These calculated values have been blurred a little, so none is exact

Crystal; Space group; Case; Theory; Remark; Result
GaP (gallium(III) phosphide); -; Ga monovacancy complexed with a Si substitutional on Ga (V_Ga–Si_Ga); approximate HSE06; Si_Ga–v_Ga can rearrange into a lower defect; transition level above valence band (+1/0) 0.16 eV
GaN (gallium(III) nitride); -; Li substitutional on Ga complexed with a C substitutional on N (Li_Ga–C_N); approximate HSE06; "C_N–Li_Ga(+3) can rearrange into a lower defect; C_N–Li_Ga can rearrange into a lower defect"; transition level above valence band (+3/+1) 1.01 eV
h-BN; P63/mmc; N on B's site next to interstitial H; approximate HSE06; "some electrons of N_B–H_i(-3) may be the host's own; N_B–H_i(-3) may not be converged"; transition level above valence band (-2/-3) 4.93 eV
ZnO (zinc(II) oxide); -; Zn monovacancy complexed with an Ag substitutional on Zn (V_Zn–Ag_Zn); approximate HSE06; -; transition level above valence band (-1/-2) 0.59 eV
θ-aluminium oxide; -; N substitutional on O complexed with a N substitutional on O (N_O–N_O); approximate HSE06; -; transition level above valence band (0/-2) 4.16 eV
monoclinic HfO2; P21/c; F on O's site next to N on O's site; approximate HSE06; -; transition level above valence band (+5/+3) 1.28 eV
cubic yttrium(III) oxide; -; Y monovacancy complexed with a Ge substitutional on Y (V_Y–Ge_Y); approximate HSE06; the host may rearrange around Ge_Y–v_Y(+1); transition level above valence band (+1/-2) 1.36 eV
Si (elemental silicon); -; Sn substitutional complexed with an Au substitutional (Sn_Si–Au_Si); approximate HSE06; at or just beyond a band edge in HSE06; transition level above valence band (+2/+1) 0.02 eV